Properties predicted by machine learning for possibly hypothetical materials

Calculations on monoclinic FeLuGe5O9 (space group #4) with ML-PBE0 yield a static εr of 11.